ML estimates for materials that may not exist

a-Mg0.8Ge0.2O1.2 deposited on Ge was studied in ML-r²SCAN with hybrid band edges (remark: a learned potential made the glass; this method failed a lab check), where its conduction band offset of Mg0.8Ge0.2O1.2 with respect to Ge equals 2.03 eV.

Within ML-r²SCAN with hybrid band edges, amorphous Al0.9Si0.1O1.55 on GaAs (remark: a learned potential made the glass; this method failed a lab check) is found to have a conduction band offset of Al0.9Si0.1O1.55 with respect to GaAs of 2.42 eV.

Within ML-r²SCAN with hybrid band edges, a-La0.8Hf0.2O1.16N0.29 deposited on GaN (remark: a learned potential made the glass; this method failed a lab check) is found to have a conduction band offset of La0.8Hf0.2O1.16N0.29 with respect to GaN of 1.20 eV.

Within ML-r²SCAN with hybrid band edges, amorphous Al0.8Ba0.2O1.4 on monolayer MoSe2 (remark: a learned potential made the glass; this method failed a lab check) is found to have a conduction band offset of Al0.8Ba0.2O1.4 with respect to MoSe2 of 2.55 eV.

Within ML-r²SCAN with hybrid band edges, a-Dy0.6Al0.4O1.8 deposited on Si (remark: a learned potential made the glass; this method failed a lab check; 4f levels left out) is found to have a conduction band offset of Dy0.6Al0.4O1.8 with respect to Si of 1.76 eV.

a-In0.9Si0.1O0.94N0.4 deposited on GaN was studied in ML-r²SCAN with hybrid band edges (remark: a learned potential made the glass; this method failed a lab check), where its conduction band offset of In0.9Si0.1O0.94N0.4 with respect to GaN equals -1.29 eV.

Within ML-r²SCAN with hybrid band edges, a-Nb0.7Er0.3O2.2 deposited on Si (remark: a learned potential made the glass; this method failed a lab check; 4f levels left out) is found to have a conduction band offset of Nb0.7Er0.3O2.2 with respect to Si of 0.37 eV.

Within ML-r²SCAN with hybrid band edges, a-Ta0.9Al0.1O2.4 deposited on GaN (remark: a learned potential made the glass; this method failed a lab check) is found to have a conduction band offset of Ta0.9Al0.1O2.4 with respect to GaN of 1.33 eV.

a-Si0.8In0.2Se1.9 deposited on GaN was studied in ML-r²SCAN with hybrid band edges (remark: a learned potential made the glass; this method failed a lab check), where its conduction band offset of Si0.8In0.2Se1.9 with respect to GaN equals 1.45 eV.

Within ML-r²SCAN with hybrid band edges, a-Zr2Y2O7 deposited on Si (remark: a learned potential made the glass; this method failed a lab check) is found to have a conduction band offset of Zr2Y2O7 with respect to Si of 1.48 eV.

Within ML-r²SCAN with hybrid band edges, amorphous HfTiO4 on Ge (remark: a learned potential made the glass; this method failed a lab check) is found to have a conduction band offset of HfTiO4 with respect to Ge of 1.65 eV.

Within ML-r²SCAN with hybrid band edges, after melting in r²SCAN, amorphous ZrSi on monolayer MoS2 (remark: this method failed a lab check) is found to have a conduction band offset of ZrSi with respect to MoS2 of 1.46 eV.

Within ML-r²SCAN with hybrid band edges, a-Hf0.6Ti0.4O2 deposited on Si (remark: a learned potential made the glass; this method failed a lab check) is found to have a conduction band offset of Hf0.6Ti0.4O2 with respect to Si of 0.65 eV.

a-La0.6Hf0.4O1.7 deposited on GaAs was studied in ML-r²SCAN with hybrid band edges (remark: a learned potential made the glass; this method failed a lab check), where its conduction band offset of La0.6Hf0.4O1.7 with respect to GaAs equals 2.08 eV.

Within ML-r²SCAN with hybrid band edges, a-Ti0.9Al0.1O1.95 deposited on Ge7Sn (remark: a learned potential made the glass; this method failed a lab check) is found to have a conduction band offset of Ti0.9Al0.1O1.95 with respect to Ge7Sn of 1.50 eV.

a-Si3N4 deposited on GaN was studied in ML-r²SCAN with hybrid band edges (remark: a learned potential made the glass; this method failed a lab check), where its conduction band offset of Si3N4 with respect to GaN equals 1.95 eV.

Within ML-r²SCAN with hybrid band edges, a-In0.8Y0.2O1.5 deposited on 4H-SiC (remark: a learned potential made the glass; this method failed a lab check) is found to have a conduction band offset of In0.8Y0.2O1.5 with respect to 4H-SiC of -1.85 eV.

amorphous La0.6Zn0.4O1.3 on Ge was studied in ML-r²SCAN with hybrid band edges (remark: a learned potential made the glass; this method failed a lab check), where its conduction band offset of La0.6Zn0.4O1.3 with respect to Ge equals 2.09 eV.

a-Ta0.7Ti0.3O2.35 deposited on GaN was studied in ML-r²SCAN with hybrid band edges (remark: a learned potential made the glass; this method failed a lab check), where its conduction band offset of Ta0.7Ti0.3O2.35 with respect to GaN equals 1.03 eV.

a-Ti0.9B0.1O1.95 deposited on 3C-SiC was studied in ML-r²SCAN with hybrid band edges (remark: a learned potential made the glass; this method failed a lab check), where its conduction band offset of Ti0.9B0.1O1.95 with respect to 3C-SiC equals 0.79 eV.

a-Er0.6Y0.4O0.91N0.39 deposited on GaN was studied in ML-r²SCAN with hybrid band edges (remark: a learned potential made the glass; this method failed a lab check; 4f levels left out), where its conduction band offset of Er0.6Y0.4O0.91N0.39 with respect to GaN equals 0.85 eV.

Within ML-r²SCAN with hybrid band edges, a-Ba0.6Si0.4O1.02N0.25 deposited on GaN (remark: a learned potential made the glass; this method failed a lab check) is found to have a conduction band offset of Ba0.6Si0.4O1.02N0.25 with respect to GaN of 1.48 eV.

Within ML-r²SCAN with hybrid band edges, a-Ge0.6Si0.4O1.4 deposited on Si (remark: a learned potential made the glass; this method failed a lab check) is found to have a conduction band offset of Ge0.6Si0.4O1.4 with respect to Si of 1.81 eV.

a-Al2O3 deposited on SiGe was studied in ML-r²SCAN with hybrid band edges, after melting in r²SCAN (remark: this method failed a lab check), where its conduction band offset of Al2O3 with respect to SiGe equals 2.07 eV.